Estimates, from a fitted model

For each compound: ML-estimated direct energy gap [eV]; ML-estimated bulk modulus [GPa]; ML-estimated thermal conductivity [W/(m K)]
CsCa0.98Yb0.02Br1.5I1.5 = 5.24 15 0.59
NiGa2Se4 = 1.17 39 3.68
GeP2 = 1.99 42 13.1
La1.48Bi0.52S3 = 1.83 64 0.83
Sc4Nb3N3O9 = 2.82 200 3.37
(ZrH3OH3)3Bi2I9 = 1.96 13 1.10
B0.8C0.2N = 5.91 110 41.7
ZnIn1.7Ga0.3O4 = 3.54 170 9.7
NaGeP = 1.77 44 4.08
CsDyTe2 = 2.51 29 1.18
Zn2Os2Te7 = 0.62 56 1.71
Sr2HN = 2.46 49 2.72
P2S4O15 = 6.70 16 2.99
RuGe2 [Pnnm] = 0.72 170 7.1
Cs2Zn3O4 = 3.62 63 1.79
Cd2Ga2S5 = 2.30 53 2.13
MoN2 = 1.83 330 56
K2PPt3Se6 = 1.64 25 1.21
Sr3SeS2 = 4.32 52 5.6
Zr0.75Sb0.25Br3.23 = 2.73 12 0.59
K4W2SeO11 = 4.99 32 1.17
CaMgNbN3 = 2.71 120 4.07
SrHoAgSe3 = 2.40 51 1.04
BaZnSe2O6 = 5.40 37 1.36